Estimates, from a fitted model

For each compound: ML-estimated band gap energy [eV]; ML-estimated bulk modulus K [gigapascals]; ML-estimated thermal conductivity [W m⁻¹ K⁻¹]; ML-estimated volume per atom V₀ [Å³]; ML-estimated linear thermal expansivity [10⁻⁶/K]
ZnBa2AlN3, 2.09 80 1.55 17.1 13
Li$_3$Ba(BiO$_2$)$_5$, 2.81 45 1.02 15.8 17
R-3m HIrS2, 1.67 73 12.6 15.7 9
Lu$_{0.19}$Yb$_{0.81}$VO$_4$, 3.72 140 4.01 12.9 5.0
InP$_{0.2}$Zr$_{0.8}$S$_4$, 2.31 34 1.55 24 11
Ba$_{1.88}$Sr$_{0.12}$WO$_5$, 3.88 90 1.48 15.4 12
Ca2.8Sr0.2Ti2Si3O12, 1.73 140 3.92 11.2 8
Na$_6$Al$_6$H$_2$S$_{11}$, 4.06 28 1.73 21 19
CsPb2Br4.76Cl0.24, 3.63 13 0.273 34 37
FeSb2.54Ge0.46, 0.10 90 1.95 21 14
R-3m LaAg$_2$F$_5$, 4.38 65 0.82 15.1 21
Cd$_{1.9}$Ca$_{0.1}$NF, 2.54 100 3.20 14.9 14
Rb6AlVW5O20, 2.26 51 1.47 17.0 15
Cl$_{0.05}$F$_{0.95}$Rb, 9.74 27 1.68 23 32
InGaSe$_{0.3}$S$_{2.7}$, 2.65 41 1.23 24 9
AgHgBrO, 2.22 38 0.79 22 18